Neural-network predictions for possibly hypothetical materials:

formula, symmetry, case, functional, remark, result
tetragonal Rb₂UGeO₆, "P4₂/m, No. 84", -, ML-DFT-HSE06, -, estimated min. direct gap (incl. SOC) 4.1 eV
trigonal K₃PaSn₂Te₆, "P31c, No. 159", -, ML-DFT-HSE06, -, estimated min. direct gap (incl. SOC) 1.4 eV
cubic PrCaNi₄H₇, "F4̄3m, No. 216", -, ML-DFT-r2SCAN, -, density 5.8 g/cc
hexagonal MoFe₆Ga, "P6̄m2, No. 187", -, ML-DFT-r2SCAN, -, N(E_F) 0.6 per eV per atom
ZrOsB, I41/amd, -, ML-DFT-r2SCAN, -, imaginary dielectric function ε_2 (interband only) at 0.5 eV 19
rhombohedral Sr₃Ce(BO₃)₃, "R3̄, No. 148", -, ML-DFT-r2SCAN, -, electron eff. mass (ab plane) 19 mₑ
trigonal VRhGa₂, "P3̄m1, No. 164", -, ML-DFT-r2SCAN, -, cohesive energy of the solid 4.4 eV atom⁻¹
trigonal Mg₅Mn₂Zn₃Te₁₀, "P3, No. 143", "native tellurium interstitial, at the defect's most favorable μ limit", ML-r²SCAN+rVV10 with HSE06 band edges, further charges may be stable, defect formation energy at the valence band maximum (q = +2) 1.0 eV
Pb2IClF2, P4mm, -, ML-r²SCAN+rVV10 shifted to the HSE06 gap, -, double refraction for 589 nm light 0.18
K2NaGaAs2, Ibam, "interstitial As, in the growth that favours it most", ML-r²SCAN with HSE06 band edges, further charges may be stable, defect formation energy at the valence band maximum (q = +2) 1.2 eV
rhombohedral Ti₄C₃S, "R3̄m, No. 166", -, ML-DFT-r2SCAN, -, real part of the relative permittivity at 633 nm 6
Na(110) on a zircon-type ZrSiO₄(101) substrate, -, -, ML-r²SCAN+rVV10, this method failed a lab check, θ_c 0 deg
monoclinic YSc₃S₆, "P2₁/m, No. 11", -, ML-r²SCAN+rVV10, -, cohesive energy of the solid 5.8 eV atom⁻¹
trigonal MgZnTe₂, "P3m1, No. 156", -, ML-r²SCAN and r²SCAN+rVV10, -, highest longitudinal-optic (LO) polar mode frequency 294 cm^-1
rhombohedral Pb₄GeSe₅, "R3̄m, No. 166", -, ML-r²SCAN+rVV10, -, density 7.8 g/cc
BaAuGe, I41md, -, ML-DFT-r2SCAN, -, imaginary dielectric function ε_2 (interband only) at 1 eV 22
cubic SrZrO₃(100) deposited on orthorhombic BeO₂H₂(101), -, -, ML-r²SCAN+rVV10, -, interface dipole potential -0.5 eV
trigonal Ca₃As₂, "P3̄m1, No. 164", -, ML-r²SCAN+rVV10, -, effective mass of holes in the c direction 0.12 mₑ
trigonal Rb₂MnSeO₆, "P3̄1c, No. 163", -, ML-r²SCAN+U shifted to the HSE06 gap, -, "n (E ∥ c, λ = 589 nm) 1.9"
triclinic Se₂₀H₂₀Cl₂N₂Pd₄, "P1̄, No. 2", -, ML-r²SCAN+rVV10 shifted to the HSE06 gap, -, RI (long-wavelength limit) 2.6
orthorhombic Cr₁₅CoS₂, "Cmmm, No. 65", -, ML-DFT-r2SCAN, -, figure of merit ρλ along the optimal transport axis 27 ×10⁻¹⁶ Ω m²
tetragonal Sr₉Ni₄Cu₅Bi₉, "I4̄m2, No. 119", -, ML-r²SCAN+rVV10, -, Young's modulus (Y) 72 GPa
SrGe, Cmcm, -, ML-DFT-r2SCAN, -, frequency of the highest phonon mode 200 cm^-1
monoclinic Cs₆Na₂In₂GeSe₆, "C2/m, No. 12", -, ML-r²SCAN+rVV10, -, formation energy E_f calculated with spin–orbit coupling (SOC) -1.1 eV atom⁻¹
orthorhombic Y₂NiZnSi₂, "Pmm2, No. 25", -, ML-DFT-r2SCAN, -, volume-normalised absorption cross-section of a small spherical particle in water over 400–700 nm 23 μm²/μm³
tetragonal SrRuAl₆, "P4/mmm, No. 123", -, ML-DFT-r2SCAN, -, "ω_p,min 4.1 eV"
orthorhombic BaAc₂NiO₅, "Immm, No. 71", -, ML-r²SCAN+U, -, spacing between the uppermost valence band and the next one of like spin 0.30 eV
triclinic Ge₇H₁₃CrMoO₉, "P1̄, No. 2", -, ML-r²SCAN+U+rVV10 shifted to the HSE06 gap, -, double refraction for 589 nm light 0.10
monoclinic ScZrAu₂, "Pm, No. 6", -, ML-DFT-r2SCAN, -, reflectance at 550 nm 51 %
cubic MgZrGeZn, "F4̄3m, No. 216", -, ML-DFT-r2SCAN, -, longitudinal sound velocity v_L 5.0 km/s
ScCuTe3Pt3O8, P21, -, ML-r²SCAN+rVV10, -, estimated min. direct gap (incl. SOC) 0.6 eV
rhombohedral SrAgSeCl, "R3̄m, No. 166", -, ML-r²SCAN+rVV10, -, m_h* (DOS) 5 mₑ